According to ML-r²SCAN, Zn2GaAl5 in Cmcm has an atomisation energy per atom including spin-orbit effects of 2.9 eV/atom.